compound  symmetry  system  method  remark  result
SmFeSi  P4/nmm  (101) surface  ML-DFT-r2SCAN  -  work function Φ 3.3 eV
AlZn7SiSbSe4  P4/mmm  -  ML-DFT-r2SCAN  -  compression modulus 60 GPa
amorphous 58.5Y2O3–11Al2O3–22ZrO2–8.5SiO2 (mol%)  -  -  ML-r²SCAN+rVV10  a learned potential made the glass  density 4.9 g cm⁻³
F-43m CuBr(110) on R-3m B(01-12)  -  -  ML-r²SCAN+rVV10 with HSE06 band edges  -  valence band offset ΔEv (positive if lower in B) -0.6 eV
RuAsP  P2/m  -  ML-DFT-r2SCAN  -  shear modulus 134 GPa
I41/amd ScVO4(110) on Fm-3m KCl(100), fit 2  -  -  ML-r²SCAN+rVV10 with HSE06 band edges  -  valence band offset ΔEv (positive if lower in KCl) -0.9 eV
tetragonal ZnInCrO4  #91  -  ML-DFT-HSE06  -  estimated electronic band gap 3.4 eV
orthorhombic vanadium(V) oxide (V2O5)  #62  Mn_V defect  ML-DFT-HSE06  further charges may be stable  E(+1/0) - E_VBM 1.1 eV